# Output of a DFT surrogate for known or invented materials

Calculations on ZrOs2 on CdS(000-1) with ML-r²SCAN with HSE06 band edges (remark: this method failed a lab check) yield an n-type SBH of 0.37 eV.
Calculations on the Ta5Sb4/InAlAs2(001) metal-semiconductor junction with ML-r²SCAN with HSE06 band edges (remark: this method failed a lab check) yield an n-type SBH of 0.63 eV.